* Ge₀.₅₆₂₅Si₀.₄₃₇₅–Ge₀.₄₆₈₇₅Si₀.₅₃₁₂₅ heterointerface, strained to Si₀.₂₅Ge₀.₇₅ (001): ML-HSE06 + SOC (remark: this method failed a lab check) electron barrier from the first layer into the second -0.10 eV
* cubic La₂O₃(110) covered by trigonal TiS₂(0001): ML-r2SCAN+rVV10 (remark: this method failed a lab check) work of separation 0.48 J/m²
* ZrHf₃O₈ (P1̄), point defect Nb_Hf: ML-r2SCAN with HSE06 band edges (remark: further charges may be stable) transition level above valence band (+1/0) 3.66 eV
* CsAlP2S7 (C2), (201) surface, from the bulk band edges: ML-hybrid DFT (HSE06) ionization potential 6.50 eV